# A fitted model's guesses for materials that may not exist (not simulated directly)

When SrCe$_{2}$Hf$_{2}$Te$_{8}$ in I$\bar{4}$ is calculated with ML-r2SCAN meta-GGA, the estimated electronic band gap is 0.38 eV.

We ran ML-r²SCAN+rVV10 with HSE06 band edges on the point defect V$_\text{Re}$ in ReSiB$_{3}$As$_{4}$ in P3m1 (in the growth regime where the defect forms most readily) (remark: further charges may be stable) and found that its energy of defect formation with the Fermi level at the gap centre is 3.15 eV.

We ran ML-r²SCAN with hybrid band edges on a-Zn$_{0.6}$Mg$_{0.4}$O deposited on GaN (remark: a learned potential made the glass; this method failed a lab check) and found that its conduction-band offset ΔE$_{c}$ (barrier for electrons) is -0.22 eV.

We ran ML-r²SCAN with HSE06's shift on a-Zr$_{0.75}$Hf$_{0.25}$O$_{x}$N$_{y}$ (N/(N+O) = 0.4) (remark: a learned potential made the glass; this method failed a lab check) and found that its estimated optical band gap (Tauc) is 3.19 eV.

When a tetragonal TiAlN$_{2}$ (001) [rock salt (100)]/cubic ZnSe (100) stack is calculated with ML-r²SCAN+rVV10 (remark: this method failed a lab check), the W$_{sep}$ is 1.21 J m⁻².

We ran ML-r2SCAN meta-GGA on the (20-1) surface of SrCoSc2S6 in C2/m and found that its E$_{ad}$ of N using r²SCAN is 1.34 eV.

We ran ML-r2SCAN meta-GGA on the (110) surface plane of MgZrPd$_{2}$Bi$_{2}$ in I$\bar{4}$2d and found that its electron work function is 3.96 eV.

When the point defect Co$_\text{Ti}$ in titanium dioxide in Pbca is calculated with an ML model of the study of a defect (r²SCAN, against HSE06's band edges) (remark: further charges may be stable), the formation energy of the defect with the Fermi level at mid-gap, under growth conditions that favour it is 1.04 eV.

When strontium hydride in Pnma (for T = 300 K) is calculated with ML-r2SCAN meta-GGA, the lattice thermal conductivity κ$_{l}$ in the absence of isotopic disorder is 9.3 W/(m K).

We ran ML-r²SCAN and r²SCAN+rVV10 on C8H15NO2 in P-1 and found that its static relative permittivity is 3.62.

We ran ML-HSE06 hybrid DFT on Ba4SrFeRu2O12 in Fmm2 and found that its estimated electronic band gap is 1.47 eV.

When a-W$_{0.6}$Al$_{0.28}$Zn$_{0.12}$O$_{2.34}$ is calculated with ML-r²SCAN+rVV10 (remark: a learned potential made the glass), the E is 47.1 GPa.

We ran ML-RPBE on the (001) surface plane of NbSb$_{3}$O$_{10}$ in P$\bar{4}$m2 and found that its adsorption energy of atomic hydrogen at the GGA-RPBE level is -0.99 eV.

When Sr$_{3}$MgPo$_{3}$Te in Pbam is calculated with ML-r²SCAN+rVV10, the estimated electronic band gap is 1.62 eV.

When SiAs$_{2}$S$_{5}$ in P2/c is calculated with ML-r²SCAN+rVV10, the shear elastic modulus is 8.4 GPa.

When La$_{32}$N$_{31}$S in Pm$\bar{3}$m is calculated with ML-r2SCAN meta-GGA, the room-temperature resistivity is 100 μΩ-cm.

We ran ML-HSE06 hybrid DFT on Na$_{5}$TlRuF$_{14}$ in P2$_{1}$/m and found that its estimated electronic band gap is 2.27 eV.

When SnSr$_{8}$CaSi$_{4}$Se$_{8}$ in Pmn2$_{1}$ is calculated with ML-r2SCAN meta-GGA, the estimated electronic band gap is 1.09 eV.

When the Nb impurity in W at T = 600 K is calculated with ML-r2SCAN meta-GGA, the free energy change per solute atom on segregation from the bulk to grain boundaries is -0.33 eV.

We ran ML-r2SCAN meta-GGA on the (100) surface of La2Ho2In3Pd8 in P2221 and found that its ΔE$_{ads}$(H$_{2}$O) at the r²SCAN level is -0.90 eV.

We ran ML-r²SCAN+rVV10 on P42/nmc ZrO2(001) on Pnma Mg2SiO4(010) (remark: this method failed a lab check) and found that its W$_{sep}$ is 1.91 J m⁻².

When the (110) surface plane of Mg$_{5}$Bi$_{2}$ in C2/c is calculated with ML-RPBE, the adsorption energy of atomic hydrogen at the GGA-RPBE level is -0.13 eV.

When a two-layer Li$_{2}$WSe$_{4}$ slab is calculated with ML-r²SCAN+rVV10 (remark: this method failed a lab check), the work of separation W$_{sep}$ is 0.205 J m⁻².

We ran ML-HSE06 + spin-orbit coupling on an In$_{0.5625}$Al$_{0.4375}$As$_{0.8125}$P$_{0.1875}$/In$_{0.875}$Ga$_{0.125}$As$_{0.6875}$P$_{0.3125}$ heterostructure on InAs$_{0.8125}$Sb$_{0.1875}$(001) (remark: this method failed a lab check) and found that its conduction band offset ΔE$_{c}$ (positive if lower in In$_{0.5625}$Al$_{0.4375}$As$_{0.8125}$P$_{0.1875}$) is -0.47 eV.